Estimated by a model fitted to DFT

Substitutional tungsten on the hafnium sublattice paired with a potassium atom at an interstitial site in polar orthorhombic HfO2 was studied in estimated HSE06, where its binding energy (positive if they attract) (W_Hf(+1) + K_i(+1) → W_Hf–K_i(+2)) equals 0.16 eV.
Within ML-HSE06, an extra Na atom between lattice sites with the Cl_i defect as its nearest neighbour in 4H-SiC (space group P63mc) is found to have a binding energy (positive if they attract) (Cl_i(+1) + Na_i(+1) → Cl_i–Na_i(+2)) of 0 eV.